Crystal	Symmetry	System	Method	Result
MgHgO2	R-3m	temperature: 300	ML-DFT-r2SCAN	mean κ_lat at 300 K with no phonon–isotope scattering (r2SCAN phonon BTE) 23.4 W/m·K
Na7CuCl8	Fm-3m	temperature: 300	ML-r2SCAN+rVV10	mean κ_lat at 300 K with no phonon–isotope scattering (r2SCAN phonon BTE) 1.25 W/m·K
BaSb2O6	P42/mnm	-	ML-DFT-r2SCAN	mean κ_lat at 300 K with no phonon–isotope scattering (r2SCAN phonon BTE) 6.4 W/m·K
SrBiF7	Pa-3	at T = 300 K	ML-DFT-r2SCAN	κ_lat without phonon-isotope scattering 0.87 W/m·K
C6H6N4O	P21/c	-	ML-DFT-r2SCAN	mean κ_lat at 300 K with no phonon–isotope scattering (r2SCAN phonon BTE) 1.80 W/m·K
CaPdO2	C2/m	at T = 300 K	ML-DFT-r2SCAN	κ_lat without phonon-isotope scattering 22.7 W/m·K
Ba4TaN4	P-1	-	ML-r2SCAN+rVV10	mean κ_lat at 300 K with no phonon–isotope scattering (r2SCAN phonon BTE) 1.26 W/m·K
Cs2Na2CO4	P-1	-	ML-DFT-r2SCAN	mean κ_lat at 300 K with no phonon–isotope scattering (r2SCAN phonon BTE) 0.76 W/m·K
Rb2PuF6	P-3m1	at T = 300 K	ML-r2SCAN+U	κ_lat without phonon-isotope scattering 1.00 W/m·K
Pb3GeTe4	P4/mmm	temperature: 300	ML-r2SCAN+rVV10	mean κ_lat at 300 K with no phonon–isotope scattering (r2SCAN phonon BTE) 1.10 W/m·K
Sr3GaP3	Cmce	at 300 K	ML-r2SCAN+rVV10	κ_lat without phonon-isotope scattering 2.54 W/m·K
Dy2WO6	P2/c	-	ML-DFT-r2SCAN	mean κ_lat at 300 K with no phonon–isotope scattering (r2SCAN phonon BTE) 5.0 W/m·K
Zn3SiO5	R3m	at T = 300 K	ML-DFT-r2SCAN	κ_lat without phonon-isotope scattering 8.2 W/m·K
CsZr2I9	P2/c	-	ML-r2SCAN+rVV10	mean κ_lat at 300 K with no phonon–isotope scattering (r2SCAN phonon BTE) 0.263 W/m·K
PtSbAs	Pca21	temperature: 300	ML-r2SCAN+rVV10	mean κ_lat at 300 K with no phonon–isotope scattering (r2SCAN phonon BTE) 18.0 W/m·K
Rb4Mg9Se3S10	C2221	-	ML-DFT-r2SCAN	mean κ_lat at 300 K with no phonon–isotope scattering (r2SCAN phonon BTE) 1.16 W/m·K